These calculated values have been blurred a little, so none is exact.

If you need the 3D migration barrier for He migration by the interstitial mechanism in Ta (Im-3m, bcc), approximate r²SCAN gives 0.19 eV.
The approximate HSE06 + spin-orbit coupling value of the CBO (Cd0.4375Mg0.5625Te − CdTe) for the CdTe/CdMgTe (43.75% Cd) interface on a (001) CdTe substrate is about 0.72 eV.
For Cr_i migration in bixbyite indium oxide (#206, triply positive, unpaired electrons: 3) (remark: r2SCAN's barrier changed by -0.30 eV from the smaller supercell to the larger, so it may not be converged in the cell's size), we find the approximate HSE06 3D migration barrier to be about 1.7 eV.
Approximate r²SCAN lowest total energy found for defects 4.93 Å apart minus that of the nearest pair in the 0 charge state for a pair made of a Se vacancy and a Se vacancy (V_Se–V_Se) in 2H-tungsten diselenide: about 0.47 eV.
Evaluating the CBO (WO3 − BiGaO3) for the WO3(001)/BiGaO3(001) interface with approximate r2SCAN+rVV10 with HSE06 band edges gives about -2.5 eV.
The approximate HSE06 value of the metastable trap level Et − Ev (3+/2+) for a pair made of a N-for-O substitution and a C-for-O substitution (N_O–C_O) in o-hafnium oxide (#29) is about 2.78 eV.
The E_bind (neutral pair from neutral constituents, > 0 is attractive) obtained with approximate HSE06 for a pair made of H in an interstitial position and an Y-for-Al substitution (H_i–Y_Al) in aluminum nitride is 0.7 eV.
Next is a pair made of a N-for-O substitution and a Ca-for-Y substitution (N_O–Ca_Y) in cubic yttrium oxide, where approximate HSE06 puts the trap depth Ec − Et (+/-) at about 3.5 eV.
Based on approximate r2SCAN+rVV10 with HSE06 band edges, the CBO (TeO2 − HfNBr) for TeO2 on HfNBr is estimated at 1.1 eV.
